# Neural-network predictions for real and hypothetical materials (not simulated directly)

ML-r²SCAN shifted to the HSE06 gap predicts that Cs₃Rb₆Ac₂GdSc₆O₁₈ (C2/m, #12) has a predicted optical absorption onset relative to Eg of 0.531 eV.